Machine-learning estimates, not calculations

surrogate r2SCAN+rVV10 predicts that cubic tin telluride (100) grown on tetragonal zirconia(001) has a work of separation of 0.4 J/m².